formula & symmetry & case & functional & remark & result \\
\hline
tetragonal Ta2K3AsH6O12 & P4bm & - & ML-HSE & - & electronic permittivity 2.72 \\
tetragonal SnCd2SiAs4 & I-4 & (110) facet & ML-r²SCAN & - & surface energy 0.64 J/m² \\
amorphous Sb23Ga5S35Te37 & - & - & an ML model of a learned potential & - & density 4.94 g/cm³ \\
1L α-In2Se3 (tetrahedral In down)/Ag(110) & - & - & ML-r2SCAN+rVV10 with HSE06 band edges & this method failed a lab check & electron barrier 0.11 eV \\
orthorhombic Ag2MoO4 (silver molybdate) & Cmcm & - & ML-r²SCAN & - & formation energy -1.27 eV per atom \\
hexagonal CrTi35 & P-6m2 & - & ML-r²SCAN & - & estimated band gap 0.00 eV \\
trigonal K2PtS6H6 & P-3 & P atom occupying a S lattice site (P_S), at the defect's most favorable μ limit & ML-r2SCAN+rVV10 with HSE06 band edges & further charges may be stable & formation energy with Fermi level in mid gap 2.49 eV \\
P4/nmm PaAs2(001) on I-4 ZnIn2Te4(100) & - & - & ML-r2SCAN+rVV10 & this method failed a lab check & work of separation 0.36 J/m² \\
SmVO3 & Pnma & (101) surface & ML-r2SCAN+rVV10 & 4f levels left out & ionization energy 3.20 eV \\
amorphous HfNbAlOx (Hf:Nb:Al = 83:12:5) & - & - & ML-r2SCAN+rVV10 & a learned potential made the glass & formation energy -3.60 eV/atom \\
orthorhombic Cu6Y2Sr2Ba2O13 & Fmm2 & - & ML-r²SCAN & - & electronic permittivity 6.02 \\
rhombohedral PtPd6InZn4 & R3m & - & ML-r²SCAN & - & plasma frequency 5.74 eV \\
amorphous Ta88Nb12 oxide & - & - & ML-r2SCAN with HSE06's shift & a learned potential made the glass; this method failed a lab check & estimated Tauc gap 4.51 eV \\
orthorhombic AlZnSbTe & Pmm2 & (011) facet, from the bulk band edges & ML-r²SCAN & - & ionization energy 4.97 eV \\
rhombohedral ThZnF6 & R-3m & (0001) facet & ML-r²SCAN & - & ionization energy 8.95 eV \\
ZnTe/GaAs1−xSbx (x = 0.3125) heterojunction grown on InP(001) & - & - & ML-HSE06+SOC & this method failed a lab check & hole barrier from the first layer into the second -0.28 eV \\